Properties predicted by machine learning for real and hypothetical materials (not simulated directly):

[ML-r²SCAN+rVV10] orthorhombic SrGd2O4(101) grown on cubic AlSb(110) (remark: this method failed a lab check): separation work = 1.0 J m⁻²
[ML-r²SCAN] RbYb(NH2)4 (space group C2/c, monoclinic): electron effective mass m* = 32 mₑ
[ML-r²SCAN+rVV10 with HSE06 band edges] Y(0001) on AlN(10−10) (wurtzite structure): n-type Schottky barrier = 2.4 eV
[ML-r²SCAN+D3] melt-quenched amorphous Ge4As16Te7Se73 (at.%) (remark: a learned potential made the glass): predicted band gap excluding tail states = 1.5 eV
[ML-r²SCAN] V2IrB (space group P4/mmm), (112) surface: E_vac − EF = 4.1 eV
[ML-r²SCAN with HSE06's shift] melt-quenched amorphous Mo10Ge30Te18Se42 (at.%) (remark: a learned potential made the glass; this method failed a lab check): predicted Tauc bandgap Eg = 1.1 eV
[ML-r²SCAN] TiVZn3Co4 (space group Imm2, orthorhombic): unscreened plasma frequency = 2.5 eV
[ML-r²SCAN+U and HSE06] ZrMnF5 (space group C2/c): high-frequency dielectric constant = 2.3